Within ML-r²SCAN+rVV10 shifted to the HSE06 gap, hexagonal Cd7Br2Cl12 in P-6, #174 is found to have a νd of 32.
Within ML-r²SCAN shifted to the HSE06 gap, ErBi(AsO4)2 in I-4m2 is found to have a νd of 34.
Within ML-r²SCAN+U shifted to the HSE06 gap, rhombohedral Ni6V2W2O17 in R32, #155 is found to have a νd of 17.
Within ML-r²SCAN shifted to the HSE06 gap, Sr(OH)F in Pmn21 is found to have a νd of 74.
monoclinic BiHg4S2Cl5 in P21, #4 was studied in ML-r²SCAN+rVV10 shifted to the HSE06 gap, where its νd equals 13.
Si17H13FO4 in P21 was studied in ML-r²SCAN+rVV10 shifted to the HSE06 gap, where its νd equals 10.
Within ML-r²SCAN shifted to the HSE06 gap, tetragonal LaCdSbO in P4/nmm, #129 is found to have a νd of 8.
orthorhombic Na2LaTlC4F20 in C222, #21 was studied in ML-r²SCAN shifted to the HSE06 gap, where its νd equals 82.
HfSb(PO4)3 in R3c was studied in ML-r²SCAN shifted to the HSE06 gap, where its νd equals 55.
rhombohedral Cs7PbBi2Al15O30 in R32, #155 was studied in ML-r²SCAN shifted to the HSE06 gap, where its νd equals 36.
Within ML-r²SCAN shifted to the HSE06 gap, monoclinic K2Cu3(SeO3)4 in C2/c, #15 is found to have a νd of 24.
triclinic C10H20CdCl10Te10 in P-1, #2 was studied in ML-r²SCAN+rVV10 shifted to the HSE06 gap, where its νd equals 5.7.